Estimates for ideal, clean interfaces

F-43m ZnTe(110) on F-43m InP(100)
functional: ML-estimated r2SCAN+rVV10
work per unit area to separate the interface into two free surfaces: 0.68 J m-2

Ba5Nb4O15(0001) [P-3m1] covered by CsAgO(101) [I4/m]
functional: ML-estimated r2SCAN+rVV10
work per unit area to separate the interface into two free surfaces: 0.62 J m-2

PtS2(0001) [P-3m1] covered by Ta2N(0001) [P-31m]
functional: ML-estimated r2SCAN+rVV10
remark: this method failed a lab check: work of separation
work per unit area to separate the interface into two free surfaces: 3.04 J m-2

TaAs2(10-1) [C2/m] covered by CuSe2(101) [Pnnm]
functional: ML-estimated r2SCAN+rVV10
work per unit area to separate the interface into two free surfaces: 0.77 J m-2

Pa-3 CuS2(110) on P63/mcm Zr5Ge3(10-10)
functional: ML-estimated r2SCAN+rVV10
work per unit area to separate the interface into two free surfaces: 4.21 J m-2

YGa2(0001) [P6/mmm] covered by TaO2(110) [P42/mnm]
functional: ML-estimated r2SCAN+rVV10
work per unit area to separate the interface into two free surfaces: 2.83 J m-2

P4/mmm MnPt(101) on P63/m PrBr3(11-20)
functional: ML-estimated r2SCAN+rVV10
remark: this method failed a lab check: work of separation
work per unit area to separate the interface into two free surfaces: 0.4 J m-2

P63/mmc K3Sb(10-11) on P63/mmc MoTe2(0001)
functional: ML-estimated r2SCAN+rVV10
work per unit area to separate the interface into two free surfaces: 0.33 J m-2